Approximate values: calculated results with some random noise added.

Approximate hybrid DFT (HSE06) puts the binding energy (positive if they attract) (between neutral defects) for lanthanum at the zirconium position complexed with titanium at the zirconium position in monoclinic ZrO2 at 0.61 eV.
For the electron barrier from the first layer into the second for In0.625Al0.1875Ga0.1875P/AlxGa1−xAs (x = 0.625), strained to GaAs (001), the approximate HSE06 + SOC value is 0.29 eV.
The approximate r2SCAN+rVV10 with HSE06 band edges data give the valence offset (film less substrate) for Ca3V2O8 (100) grown on Mg2PN3 (100) as -2.33 eV.
According to approximate DFT (r2SCAN), the migration barrier (along [1 -1 0]) for diffusion of titanium-site cobalt via titanium vacancies in C54 TiSi2 (remark: The search reached its limit of time before it had tried every likely hop, so a lower path is likelier than usual) equals about 4.5 eV.
The approximate DFT (r2SCAN) data give the energy relative to the main interface site (in place of Si, in the second atomic layer of Si) for N substituting for Ge or Si at the Si0.5Ge0.5/Si(110) heterointerface (1.19×10¹⁴ atoms/cm²) (remark: another sort of site lies lower; the alloy is an ordered stand-in) as 0.0 eV.
Turning to a vacancy of In next to a vacancy of O in bixbyite In2O3 (Ia-3), the approximate DFT (r2SCAN) lowest energy found relative to the nearest pair (charge -1, 4.03 Å apart) amounts to about 1.54 eV.
Note that the approximate PBE0 transition level above valence band (+2/+1) for C on O's site next to Y on Al's site in α-Al2O3 (R-3c) (remark: the host may rearrange around C_O–Y_Al(+2)) is about 3.08 eV.
We report the approximate dielectric-dependent hybrid + SOC hole barrier from the first layer into the second for NaTaO3/BiAlO3 on BiAlO3(001) as -1.4 eV.
The approximate r2SCAN+rVV10 with HSE06 band edges number for the hole barrier from the lower sheet into the upper of Mo0.5W0.5Se2 on MoS2 (remark: this method failed a lab check: barrier for holes) is about -0.63 eV.
Density functional theory with approximate DFT (r2SCAN) puts the transition level above valence band (+1/-1) for carbon at the oxygen position complexed with lithium at an interstitial site in β-Ga2O3 at about 2.39 eV.
Result for KN3 (001) grown on InGaAs2 (100) [zincblende (110)], approximate r2SCAN+rVV10 with HSE06 band edges level, conduction offset (film less substrate): about 2.19 eV.
For the transition level above valence band (+1/-1) of tin at the indium position complexed with a zinc monovacancy in InGaZnO4 (No. 10, alloy in an ordered configuration) (remark: the host may rearrange around Sn_In–v_Zn(+1); Sn_In–v_Zn can rearrange into a lower defect), approximate PBE0 yields about 1.0 eV.
Modelling boron at the aluminum position complexed with sulfur at the nitrogen position in w-AlN with approximate hybrid DFT (HSE06), one finds that the binding energy (positive if they attract) (between neutral defects) is about 1.06 eV.
The approximate hybrid DFT (HSE06) result for the transition level below conduction band (-5/-6) of aluminum at the hafnium position complexed with tantalum at the hafnium position in polar orthorhombic HfO2 (No. 29) (remark: some electrons of Al_Hf–Ta_Hf(-5) may be the host's own; Al_Hf–Ta_Hf(-5) may not be converged; some electrons of Al_Hf–Ta_Hf(-6) may be the host's own; Al_Hf–Ta_Hf(-6) may not be converged) is 0.31 eV.
